Estimated by a model fitted to DFT

ordered zinc blende SiGe, Co<sub>i</sub> diffusion, -1 charge state
functional: ML-predicted DFT (r2SCAN)
migration barrier: 0.66 eV

α-quartz silicon(IV) oxide, Br<sub>i</sub> diffusion, -1 charge state
functional: surrogate DFT (r2SCAN)
migration barrier: 0.24 eV

wurtzite gallium mononitride, diffusion of the Cu<sub>Ga</sub>-V<sub>Ga</sub> complex, -4 charge state
functional: ML-estimated hybrid DFT (HSE06)
migration barrier: 2.07 eV

rutile tin(IV) oxide, diffusion of the Te<sub>O</sub>-V<sub>O</sub> complex, +2 charge state
functional: ML-predicted DFT (r2SCAN)
migration barrier: 2.66 eV